Neural-network predictions for real and hypothetical materials (not first-principles results).

## AlGaAs₂(110) with a ZrH overlayer
ML-r²SCAN results
interface energy: -0.1 J/m²

## O-terminated diamond(111) with a Ni₂P overlayer
ML-r²SCAN results
interface energy: -2.8 J/m²

## ZnO(101̄0) with a NiSb overlayer
ML-r²SCAN results
interface energy: 1.2 J/m²

## Ge(100) with an AuGa₂ overlayer
ML-r²SCAN results
interface energy: 0.7 J/m²

## ErS on InAlAs2(001)
ML-r²SCAN results
interface energy: 0.2 J/m²

## AlSb(001) with a ZrGa overlayer
ML-r²SCAN results
interface energy: 0.5 J/m²

## TiSi on AlN(0001)
ML-r²SCAN results
interface energy: 2.2 J/m²

## Ca5Ge3 on GaAs(001)
ML-r²SCAN results
interface energy: -0.6 J/m²

## Si(100) with an YNi overlayer, with Sc segregation
ML-r²SCAN results
interface energy: -0.9 J/m²

## NbB2 on Si(001)
ML-r²SCAN results
interface energy: 1.5 J/m²

## Er on AlN(10-10)
ML-r²SCAN results
interface energy: 0.3 J/m²

## CdSe(101̄0) with a Ta₂AlC overlayer
ML-r²SCAN results
interface energy: 0.3 J/m²

## LaGa2 on AlAs(001)
ML-r²SCAN results
interface energy: 0.0 J/m²

## 3C-SiC(110) with a VPd₃ overlayer
ML-r²SCAN results
interface energy: 1.5 J/m²

## Ge(111) with a CaSi overlayer
ML-r²SCAN results
interface energy: 0.0 J/m²

## SiGe(110) with a HfGa₃ overlayer
ML-r²SCAN results
interface energy: 1.0 J/m²

## AlN(101̄0) with a Mo overlayer
ML-r²SCAN results
interface energy: 2.9 J/m²

## ZnO(0001̄) with an YIr₂ overlayer
ML-r²SCAN results
interface energy: -2.5 J/m²

## β-Ga₂O₃(100) with an Y₅Si₃ overlayer
ML-r²SCAN results
interface energy: -4.2 J/m²

## Os on GaN(10-10)
ML-r²SCAN results
interface energy: 3.3 J/m²

## SiGe(100) with a BaSi overlayer
ML-r²SCAN results
interface energy: 0.2 J/m²

## O-terminated diamond(100) with a ZrMo₂ overlayer
ML-r²SCAN results
interface energy: -4.3 J/m²

## GaN(0001̄) with a NiSi overlayer
ML-r²SCAN results
interface energy: 1.4 J/m²

## Ge(111) with an YNi₃ overlayer
ML-r²SCAN results
interface energy: -0.4 J/m²